Properties predicted by machine learning for known or invented materials (not simulated directly).

When KNaAgN [P3m1] is calculated with ML-r²SCAN+rVV10, the c_v at 298 K is 0.49 J g⁻¹ K⁻¹.

When NiMnTeO6 [P312] is calculated with ML-r²SCAN+U, the c_v at 298 K is 0.48 J g⁻¹ K⁻¹.